KCu2(SeO4)2(OH)2 [C2/m], (001) surface, from the bulk band edges | ML-r2SCAN | IP: 7.04 eV